- a-Mg0.7Ta0.3O1.45/4H-SiC: ML-r2SCAN with hybrid band edges (remark: a learned potential made the glass; this method failed a lab check) electron barrier 0.51 eV
- a-LaNdO3/GaN: ML-r2SCAN with hybrid band edges (remark: a learned potential made the glass; this method failed a lab check; 4f levels left out) electron barrier 1.52 eV